These calculated values have been blurred a little, so none is exact

With approximate HSE06, we obtain for N on O's site next to a vacancy of O in monoclinic HfO2 a (+4/+3) level measured from the valence band maximum of 0.8 eV.